| Crystal | Space group | Method | Remark | Result |
|---|---|---|---|---|
| Mo2N (100) (anti-anatase type) with an Ag (111) overlayer | - | ML-r2SCAN+rVV10 | this method failed a lab check | work of separation 2.30 J/m^2 |
| Y3Zr7WN9 | C2/m, No. 12 | ML-DFT (r2SCAN) | - | ΔE_f -1.69 eV per atom |
| TmAlMo2As2O12 | P21/c, No. 14 | ML-r2SCAN+U | without LO-TO splitting | ω_max(Γ) 1006 1/cm |
| RbAgHfS3 | Cmcm | ML-DFT (r2SCAN) | - | modulus of rigidity 24.2 GPa |
| Hf2Ge3B2Ru15 | P-6m2, No. 187 | ML-DFT (r2SCAN) | - | modulus of rigidity 108 GPa |
| Cu (110) (Fm-3m) with a SnSe2 (0001) (P-3m1) overlayer, fit 2 | - | ML-r2SCAN+rVV10 | this method failed a lab check | work of separation 1.86 J/m^2 |
| SrBe2(HAsO4)(AsO4)(OH)·H2O | P21/c, No. 14 | ML-hybrid DFT (HSE06) | - | estimated bandgap energy 6.28 eV |
| Y14Al7MoRh8 | P4/mmm | ML-DFT (r2SCAN) | - | B_0 90 GPa |